| crystal | functional | remark | volumetric mass density [g/cm3] |
|---|---|---|---|
| melt-quenched amorphous SiAlOxNy (Si:Al = 65:35, O:N = 32:68) | ML-r²SCAN+rVV10 | a learned potential made the glass | 2.99 |